cubic copper (Cu) [#223], dilute Mo impurity by ML-r2SCAN → heat of solution from its element 1.9 eV
monoclinic NiRh6Al3(10-1) slab [#11] by ML-r2SCAN → surface energy 2.3 J/m2
tetragonal BaGe2P2 [#105], Se_P by ML-HSE06 (remark: further charges may be stable) → transition level above valence band (0/-1) 1.2 eV
half-Heusler NbFeSb(100) grown on tetragonal BiOCl(001) by ML-r2SCAN+rVV10 (remark: this method failed a lab check) → work of separation 0.8 J/m²
Ta2O5(100)–Os(0001) interface by ML-r2SCAN+rVV10 with HSE06 band edges → electron barrier 1.3 eV
tetragonal Zr4Se5(121) slab [#87] by ML-r2SCAN → work function 3.6 eV
orthorhombic RbAgTe [#51], Si_Ag, Δμ at the growth limit of lowest defect ΔH_f by ML-r2SCAN with HSE06 band edges (remark: further charges may be stable) → formation energy with Fermi level in mid gap 1.6 eV
film of WNi4 on Ga2AsSb(001) by ML-r2SCAN with HSE06 band edges (remark: this method failed a lab check) → electron barrier 0.2 eV
β-(AlxGa1−x)2O3 (x = 0.25)/β-Al1.25In0.25Ga0.5O3 interface on a (−201) β-Al0.75Ga1.25O3 substrate by an ML model of a dielectric-dependent hybrid + SOC (remark: this method failed a lab check) → electron barrier from the first layer into the second 0.4 eV
a-Al–Ti–Si–La–O (13.6 at.% Al, 10.4 at.% Ti, 10.1 at.% Si, 1.8 at.% La and 64.1 at.% O) by ML-r2SCAN (remark: a learned potential made the glass) → static dielectric constant 11
monoclinic ordered Na0.5Li0.5GeF3 [#15] by ML-PBE0 → formation energy -2.5 eV/atom
a-SiSe (atomic ratio Si:Se = 8:92) by ML-r2SCAN with HSE06's shift (remark: a learned potential made the glass; this method failed a lab check) → predicted Tauc gap 1.5 eV